1. In0.8125Al0.1875As0.4375P0.5625/In0.25Al0.75As0.8125Sb0.1875 heterostructure on Si0.5Ge0.5(110): ML-HSE06 with spin–orbit coupling (remark: this method failed a lab check) valence-band edge of In0.8125Al0.1875As0.4375P0.5625 above that of In0.25Al0.75As0.8125Sb0.1875 -0.19 eV
2. GaAs0.625Sb0.375/In0.875Al0.125As0.5P0.5 heterostructure on InP(001): ML-HSE06 with spin–orbit coupling (remark: this method failed a lab check) valence-band edge of GaAs0.625Sb0.375 above that of In0.875Al0.125As0.5P0.5 0.58 eV
3. Si0.75Ge0.25/Si0.0625Ge0.9375 heterostructure on Si0.75Ge0.25(001): ML-HSE06 with spin–orbit coupling (remark: this method failed a lab check) valence-band edge of Si0.75Ge0.25 above that of Si0.0625Ge0.9375 -0.72 eV
4. AlP/Cd0.1875Mg0.8125S heterostructure on GaAs(001): ML-HSE06 with spin–orbit coupling (remark: this method failed a lab check) valence-band edge of AlP above that of Cd0.1875Mg0.8125S 1.55 eV
5. Si0.65625Ge0.34375/Si0.6875Ge0.3125 heterostructure on Si(001): ML-HSE06 with spin–orbit coupling (remark: this method failed a lab check) valence-band edge of Si0.65625Ge0.34375 above that of Si0.6875Ge0.3125 0.03 eV
6. AlAs0.75P0.25/Al0.1875Ga0.8125As heterostructure on GaAs(001): ML-HSE06 with spin–orbit coupling (remark: this method failed a lab check) valence-band edge of AlAs0.75P0.25 above that of Al0.1875Ga0.8125As -0.57 eV
7. In0.1875Al0.8125N/In0.25Al0.75N on InSb(10−10): ML-HSE06 with spin–orbit coupling (remark: this method failed a lab check) valence-band edge of In0.1875Al0.8125N above that of In0.25Al0.75N -0.03 eV
8. Ge0.96875Sn0.03125/Al0.375Ga0.625As heterostructure on GaAs0.3125P0.6875(110): ML-HSE06 with spin–orbit coupling (remark: this method failed a lab check) valence-band edge of Ge0.96875Sn0.03125 above that of Al0.375Ga0.625As 0.94 eV
9. In0.25Ga0.75P/In0.1875Al0.8125P heterostructure on InP(001): ML-HSE06 with spin–orbit coupling (remark: this method failed a lab check) valence-band edge of In0.25Ga0.75P above that of In0.1875Al0.8125P 0.41 eV
10. GaAs0.1875Sb0.8125/GaAs0.5625Sb0.4375 on AlAs(001): ML-HSE06 with spin–orbit coupling (remark: this method failed a lab check) valence-band edge of GaAs0.1875Sb0.8125 above that of GaAs0.5625Sb0.4375 0.39 eV
11. Al0.75Ga0.25As0.0625Sb0.9375/In0.25Al0.75As0.25Sb0.75 heterostructure on CdS0.625Te0.375(110): ML-HSE06 with spin–orbit coupling (remark: this method failed a lab check) valence-band edge of Al0.75Ga0.25As0.0625Sb0.9375 above that of In0.25Al0.75As0.25Sb0.75 0.08 eV
12. Al0.125In0.875As/Al0.1875Ga0.8125P heterostructure on GaAs(110): ML-HSE06 with spin–orbit coupling (remark: this method failed a lab check) valence-band edge of Al0.125In0.875As above that of Al0.1875Ga0.8125P 0.75 eV